ML estimates (not calculations)

Calculations on GaSi15AgSn2I4 (space group I-4) with ML-r2SCAN+rVV10 shifted to the HSE06 gap yield a birefringence Δn at long wavelengths of 0.099.
Calculations on BiMg(CO3)2 (space group I4/m) (at 300 kelvin) with ML-r2SCAN+U yield a median mean free path (MFP) of heat-conducting phonons of 16.2 nm.
With ML-DFT-r2SCAN, we obtain for Si2Pt4Zn5 (space group Fmmm) a resistivity–mean free path product along the best axis of 18.0 ×10⁻¹⁶ Ω m².
With ML-DFT-r2SCAN, we obtain for Hf2Ga (space group P42/mnm) a plasma frequency along the direction where it is highest of 3.45 eV.
Calculations on Li4Ca3Sn4 (space group Immm) with ML-DFT-r2SCAN yield an electronic density of states at the Fermi level N(E_F) of 0.378 per eV per atom.
With ML-r2SCAN+rVV10, we obtain for tetragonal SrS2 (001) on tetragonal BaWO4 (101), lattice match 2 a shortest interfacial contact distance of 2.85 Å.
Calculations on La2SnPtO6 (space group P21/c) with ML-DFT-r2SCAN yield a below-bandgap Fresnel reflectance of 0.159.
Calculations on NbGe2 on ZnO(10-10) with ML-r2SCAN with HSE06 band edges (remark: this method failed a lab check) yield a Schottky barrier Φ_p of 2.59 eV.
With ML-DFT-r2SCAN, we obtain for HfSiCu4 (space group F-43m) a Fermi-level density of states of 0.446 per eV per atom.
Calculations on FrRbSeO3 (space group P-3m1) with ML-r2SCAN shifted to the HSE06 gap + spin-orbit coupling yield a direct-transition absorption onset at α = 1 × 10⁴ cm⁻¹ of 5.43 eV.
Calculations on YPdCo2Si2 (space group P4/m) with ML-DFT-r2SCAN yield a hyperbolic window width of 0.000 eV.
With ML-DFT-r2SCAN, we obtain for zinc phosphide (space group Ia-3) an optical polarizability of 17.5 Å³ per formula unit.
With ML-r2SCAN+rVV10 shifted to the HSE06 gap, we obtain for Si3Sb2P4Se21 (space group C2/m) an α_dir(589 nm) of 1.1 per μm.
With ML-r2SCAN+U, we obtain for Mg2Ge3O8 (space group C2/m) an equivalent Debye temperature for the first phonon frequency moment of 823 K.
With ML-HSE06, of the electrons alone, at long wavelengths, we obtain for Ge2Si2O7 (space group C2/m) an optical birefringence of 0.073.
Calculations on ZnNiP8Au2 (space group C2/m) with ML-r2SCAN+rVV10 yield a plasmonic figure of merit −ε′/ε″ at 633 nm of 0.04.